Machine-learning estimates for real and hypothetical materials (not first-principles results).

compound & symmetry & system & theory & work function [eV] \\
\hline
MgTaIr2 & I4/mmm & (101) surface & ML-r2SCAN & 4.0 \\
hexagonal Tl-In compound Tl$_{2}$In & P6$_{3}$/mmc, no. 194 & (10-13) surface plane & ML-r2SCAN & 3.7 \\